1. junction between AlAsSb (Sb content 18.75%) and AlAs, (001) orientation, at the in-plane lattice constant of InP: ML-HSE06+SOC estimated band gap Eg of the second layer 1.66 eV
2. Y2CuAgGa2 [P3m1]: ML-r²SCAN C12 61 GPa
3. TmTl12AgGe3S14 [P-1]: ML-r2SCAN+rVV10 vibrational free energy at 50 K 23.0 meV/atom
4. orthorhombic MnRh [#65]: ML-r²SCAN imaginary part of the dielectric constant due to interband transitions at 0.75 eV 42.3